At the ML-DFT-HSE06 level, interstitial O in Na2Cd7SnTe7O31 (space group Pnma) (remark: further charges may be stable) shows a donor level (+1/0) above Ev of 1.45 eV.
According to ML-DD-RSH-CAM, the Gd self-interstitial in orthorhombic Gd3SbO7 (space group No. 63) (remark: further charges may be stable) has a donor level (+1/0) above Ev of 5.31 eV.
According to ML-r²SCAN+rVV10 with HSE06 band edges, Ca on Cd's site in Ag2CdSnS4 (space group I-42m) (remark: further charges may be stable) has a donor level (+1/0) above Ev of 0.01 eV.
According to ML-DFT-HSE06, an In-on-Cd substitution in cubic CdS (space group No. 216) (remark: further charges may be stable) has a donor level (+1/0) above Ev of 2.09 eV.
At the ML-DD-RSH-CAM level, a vacant O site in orthorhombic SrCuO2 (space group No. 62) (remark: further charges may be stable) shows a donor level (+1/0) above Ev of 2.31 eV.
At the ML-DFT-HSE06 level, Gd on Ca's site in Ca2NF (space group Fd-3m) (remark: further charges may be stable; 4f levels left out) shows a donor level (+1/0) above Ev of 2.04 eV.
According to ML-r²SCAN+rVV10 with HSE06 band edges, an O-on-P substitution in monoclinic Ba2MgIn2P4 (space group No. 12) (remark: further charges may be stable) has a donor level (+1/0) above Ev of 0.96 eV.
At the ML-DD-RSH-CAM level, a H interstitial defect in tetragonal PtS (space group No. 84) (remark: further charges may be stable) shows a donor level (+1/0) above Ev of 1.18 eV.
At the ML-r²SCAN with HSE06 band edges level, an Al-on-Zn substitution in orthorhombic Zn3BeO4 (space group No. 31) (remark: further charges may be stable) shows a donor level (+1/0) above Ev of 3.45 eV.
At the ML-r²SCAN with HSE06 band edges level, V on Pt's site in Ba4Nd2Ga6PtO17 (space group P-1) (remark: further charges may be stable; 4f levels left out) shows a donor level (+1/0) above Ev of 2.18 eV.
According to ML-r²SCAN with HSE06 band edges, an In-on-Sn substitution in tetragonal Sn2O(SO4) (space group No. 114) (remark: further charges may be stable) has a donor level (+1/0) above Ev of 1.82 eV.
At the ML-r²SCAN with HSE06 band edges level, interstitial O in ScInO3 (space group Ibca) (remark: further charges may be stable) shows a donor level (+1/0) above Ev of 0.84 eV.